Neural-network predictions for known or invented materials.

ML-r²SCAN predicts that amorphous Ti58Mg24La18 oxide (remark: a learned potential made the glass) has a static dielectric constant of 23.7.